# Learned estimates of DFT results (not simulated directly)

With ML-r2SCAN meta-GGA, we obtain for Ti<sub>3</sub>Re<sub>23</sub>Si<sub>3</sub> in R3m an unscreened plasma frequency of 2.20 eV.
With ML-r2SCAN+rVV10, we obtain for Sr<sub>2</sub>Hf<sub>3</sub>S<sub>8</sub> in R-3m (evaluated at temperature T = 300 K) a κ<sub>L</sub> (isotopically pure) of 4.0 W m-1 K-1.
Calculations on Hg3In2S6 in C2/m with ML-DD-r2SCANH with spin-orbit coupling yield a predicted bandgap of 1.98 eV.
With ML-r2SCAN meta-GGA, we obtain for glassy Ni<sub>79</sub>Ge<sub>21</sub> (remark: a learned potential made the glass; the modulus is about 15% above a fully relaxed glass's) a Young's modulus of elasticity of 111 GPa.
With ML-r2SCAN+rVV10, we obtain for Ta<sub>2</sub>O<sub>5</sub>/ZrO<sub>2</sub>-doped HfO<sub>2</sub> glass (5.8 mol% Ta<sub>2</sub>O<sub>5</sub> and 5.3 mol% ZrO<sub>2</sub>) (remark: a learned potential made the glass) a mass density (ρ) of 9.19 g/cc.
With ML-HSE06 hybrid DFT, we obtain for KAg<sub>3</sub>Ru<sub>2</sub>(SeO<sub>4</sub>)<sub>6</sub> in I-4 a predicted bandgap of 2.07 eV.
With ML-HSE06 + SOC, we obtain for an In<sub>0.125</sub>Ga<sub>0.875</sub>As<sub>0.3125</sub>P<sub>0.6875</sub>/In<sub>x</sub>Ga<sub>1−x</sub>Sb (x = 0.3125) heterostructure on InP(001) (remark: this method failed a lab check) a valence band offset (first layer relative to the second layer) of -0.95 eV.
With ML-r2SCAN meta-GGA, we obtain for KMg<sub>2</sub>ScP<sub>2</sub>Se<sub>8</sub> in P1 (remark: without LO-TO splitting) a highest-frequency Γ mode without LO–TO splitting of 464 1/cm.
Calculations on Ba<sub>4</sub>BiSbTe in I2<sub>1</sub>2<sub>1</sub>2<sub>1</sub> (evaluated at temperature T = 300 K) with ML-r2SCAN meta-GGA yield a κ<sub>L</sub> (isotopically pure) of 0.83 W m-1 K-1.
With ML-r2SCAN+rVV10, we obtain for In<sub>2</sub>O<sub>3</sub>-SnO<sub>2</sub>-GeO<sub>2</sub> glass (37.9 mol% In<sub>2</sub>O<sub>3</sub> and 23.4 mol% GeO<sub>2</sub>, balance SnO<sub>2</sub>) (remark: a learned potential made the glass) an energy of formation ΔE<sub>f</sub> of -1.77 eV atom⁻¹.
Calculations on SrBiGaTiO<sub>6</sub> in Pm with ML-HSE06 with spin-orbit coupling yield a predicted bandgap of 3.91 eV.
With ML-r2SCAN+rVV10, we obtain for I-42d AgInS2(101) on R-3m KLaO2(0001) (remark: this method failed a lab check) a separation work of 0.35 J/m2.
Calculations on a magnesium-site vacancy (V<sub>Mg</sub>) in Mg<sub>3</sub>HgTe<sub>4</sub> in P-43m (in the growth limit that most favours this defect) with ML-r2SCAN+rVV10 with HSE06 band edges (remark: further charges may be stable) yield a formation energy (E<sub>F</sub> = E<sub>g</sub>/2) of 1.58 eV.
With ML-r2SCAN meta-GGA, we obtain for the (Au_Ir + Ir_Au) defect complex in Ag<sub>4</sub>Ir<sub>5</sub>Au<sub>6</sub> in R32 (charge: 0) a total energy change on exchanging the positions of two nearby atoms of -0.11 eV.
Calculations on an In<sub>x</sub>Ga<sub>1−x</sub>P (x = 0.6875)/In<sub>x</sub>Ga<sub>1−x</sub>As (x = 0.4375) heterostructure on InP(001) with ML-HSE06 + SOC (remark: this method failed a lab check) yield a conduction band offset (second layer relative to the first layer) of -0.37 eV.
Calculations on Sb<sub>26</sub>H<sub>26</sub>Br<sub>2</sub>O<sub>3</sub>S in P1 with ML-r2SCAN+rVV10 yield an effective mass of holes of 2.00 m0.